A fitted model's guesses for real and hypothetical materials (not calculations)

amorphous Cu52Al22Y19La7 oxide was studied in ML-r2SCAN+rVV10 (remark: a learned potential made the glass), where its formation energy equals -2.51 eV atom⁻¹.
Within ML-r2SCAN+rVV10, amorphous CaHfZrOx (Ca:Hf:Zr = 53:38:9) (remark: a learned potential made the glass) is found to have a formation energy of -3.48 eV atom⁻¹.
Within ML-r2SCAN, amorphous Fe–Hf–B (66 at.% Fe, 20 at.% Hf and 14 at.% B) (remark: a learned potential made the glass) is found to have a formation energy of -0.02 eV atom⁻¹.
amorphous BYSiOx (B:Y:Si = 50:30:20) was studied in ML-r2SCAN+rVV10 (remark: a learned potential made the glass), where its formation energy equals -3.07 eV atom⁻¹.
Within ML-r2SCAN+rVV10, amorphous B66Mg34 oxide (remark: a learned potential made the glass) is found to have a formation energy of -2.68 eV atom⁻¹.
amorphous B0.36C0.64:H (11 at.% H, mass density 1.824 g cm⁻³) was studied in ML-r2SCAN+rVV10 (remark: a learned potential made the glass), where its formation energy equals 0.36 eV atom⁻¹.
Within ML-r2SCAN+rVV10, amorphous Hf-La-Zr-O-N (cation ratio Hf:La:Zr = 78:14:8, N/(N+O) = 0.34) (remark: a learned potential made the glass) is found to have a formation energy of -3.02 eV atom⁻¹.
Within ML-r2SCAN+rVV10, amorphous ZrTiNbOx (Zr:Ti:Nb = 56:32:12) (remark: a learned potential made the glass) is found to have a formation energy of -3.45 eV atom⁻¹.
amorphous Mo–Hf–Si (78 at.% Mo, 10 at.% Hf and 12 at.% Si) was studied in ML-r2SCAN (remark: a learned potential made the glass), where its formation energy equals 0.11 eV atom⁻¹.
Within ML-r2SCAN+rVV10, amorphous TiLaCaOx (Ti:La:Ca = 49:26:25) (remark: a learned potential made the glass) is found to have a formation energy of -3.49 eV atom⁻¹.
amorphous ZrHfLaOx (Zr:Hf:La = 50:32:18) was studied in ML-r2SCAN+rVV10 (remark: a learned potential made the glass), where its formation energy equals -3.72 eV atom⁻¹.
amorphous Ge18S53Te29 was studied in ML-r2SCAN+rVV10 (remark: a learned potential made the glass), where its formation energy equals -0.10 eV atom⁻¹.
amorphous SiC (atomic ratio Si:C = 49:51, mass density 2.468 g cm⁻³) was studied in ML-r2SCAN+rVV10 (remark: a learned potential made the glass), where its formation energy equals 0.27 eV atom⁻¹.
Within ML-r2SCAN+rVV10, amorphous Zr-Nb-Ba-O-N (cation ratio Zr:Nb:Ba = 56:23:21, N/(N+O) = 0.29) (remark: a learned potential made the glass) is found to have a formation energy of -2.86 eV atom⁻¹.
amorphous lanthanum lead oxide (Pb/(La+Pb) = 0.08) was studied in ML-r2SCAN+rVV10 (remark: a learned potential made the glass), where its formation energy equals -3.46 eV atom⁻¹.
amorphous Mg–Se (22 at.% Mg and 78 at.% Se) was studied in ML-r2SCAN+rVV10 (remark: a learned potential made the glass), where its formation energy equals -0.39 eV atom⁻¹.
amorphous aluminum tin oxide (Sn/(Al+Sn) = 0.07) was studied in ML-r2SCAN+rVV10 (remark: a learned potential made the glass), where its formation energy equals -3.07 eV atom⁻¹.
amorphous In–Ge–Te (57 at.% In, 18 at.% Ge and 25 at.% Te) was studied in ML-r2SCAN+rVV10 (remark: a learned potential made the glass), where its formation energy equals -0.08 eV atom⁻¹.
amorphous Mg85Nb10Al5 oxide was studied in ML-r2SCAN+rVV10 (remark: a learned potential made the glass), where its formation energy equals -2.91 eV atom⁻¹.
amorphous B73Nb24Ta3 oxide was studied in ML-r2SCAN+rVV10 (remark: a learned potential made the glass), where its formation energy equals -2.61 eV atom⁻¹.
Within ML-r2SCAN+rVV10, amorphous SnZnGaOx (Sn:Zn:Ga = 67:21:12) (remark: a learned potential made the glass) is found to have a formation energy of -1.74 eV atom⁻¹.
Within ML-r2SCAN+rVV10, amorphous Ga-Sn-In-O (cation ratio Ga:Sn:In = 47:43:10) (remark: a learned potential made the glass) is found to have a formation energy of -1.86 eV atom⁻¹.
amorphous SiSrYOx (Si:Sr:Y = 53:27:20) was studied in ML-r2SCAN+rVV10 (remark: a learned potential made the glass), where its formation energy equals -3.30 eV atom⁻¹.
amorphous Zr68Sr24Si8 oxide was studied in ML-r2SCAN+rVV10 (remark: a learned potential made the glass), where its formation energy equals -3.55 eV atom⁻¹.